These calculated values have been blurred a little, so none is exact

approximate HSE06 hybrid DFT run on alpha-aluminum(III) oxide, (Ga(Al)–N(O)) defect complex (remark: Ga_Al–N_O(+4) may not be converged; N_O(+4) may not be converged) finished: E_bind (energy released on pairing) for p-type limit, E_F = E_v = 0.17 eV
approximate HSE06 hybrid DFT run on gallium mononitride, (Li(Ga)–S(N)) defect complex finished: E_bind (energy released on pairing) for Li(Ga)′′ + S(N)• → (Li(Ga)-S(N))′ = 1.63 eV
approximate HSE06 hybrid DFT run on o-hafnium(IV) oxide (Pca2₁, #29), (C(O)–C(O)) defect complex (remark: C_O–C_O(+4) may not be converged; a level of C_O–C_O may be missing) finished: E_bind (energy released on pairing) for C(O)•• + C(O)•• → (C(O)-C(O))•••• = 4.39 eV
approximate HSE06 hybrid DFT run on 4H-carborundum (P6₃mc, #186), (As(Si)–As(Si)) defect complex finished: E_bind (energy released on pairing) for As(Si)• + As(Si)• → (As(Si)-As(Si))•• = -0.51 eV
approximate HSE06 hybrid DFT run on β-gallium sesquioxide (C2/m, #12), (N(O)–Zn(Ga)) defect complex finished: E_bind (energy released on pairing) for N(O)•• + Zn(Ga)× → (N(O)-Zn(Ga))•• = 1.96 eV